Rough figures, taken from calculations and perturbed at random

With approximate HSE06, we obtain for N on O's site next to N on O's site in α-Al2O3 (space group R-3c) a binding energy of the complex for neutral defects (isolated defects minus complex) of 1.08 eV.
With approximate HSE06, we obtain for the (C$_{\mathrm{O}}$–Mg$_{\mathrm{Hf}}$) defect complex in monoclinic HfO$_{2}$ (space group P2$_{1}$/c, monoclinic) (remark: the host may rearrange around C_O–Mg_Hf(+4); C_O–Mg_Hf(+4) may not be converged) a trap level E$_{t}$ − E$_{v}$ (+4/+2) of 2.08 eV.